Machine-learning estimates, not calculations

According to ML-predicted HSE06, the Nb_Zr substitutional defect as a nearest neighbour of the Mo_Zr substitutional defect in monoclinic ZrO2 has a binding energy (positive if they attract) (between neutral defects) of 0.08 eV.

At the surrogate HSE06 level, substitutional indium on the carbon sublattice next to interstitial oxygen in C (Fd-3m) shows a binding energy (positive if they attract) (In_C(-1) + O_i(-2) → In_C–O_i(-3)) of -0.27 eV.